Estimates, from a fitted model

OK so LaSeCl has an ML-estimated band-gap energy of 2.83 eV.
OK so AuP2 has an ML-estimated band-gap energy of 0.95 eV.